Mg2Ti3O8 (space group P-31m), (2-1-12) surface
functional: an ML model of the study of adsorption in HSE06 (starting from r2SCAN's structures)
HSE06 ΔE_ads(H): 0.22 eV

MoPtSn (space group Pnma), (101) surface
functional: ML-RPBE
*CH3 adsorption energy ΔE from RPBE: 0.56 eV